Neural-network predictions for materials that may not exist

According to ML-r2SCAN on a learned potential's paths, V_{Hf} migration in Hf6AlGa3 in Pmm2, #25 (path: the easiest) has a migration barrier Em of 1.26 eV.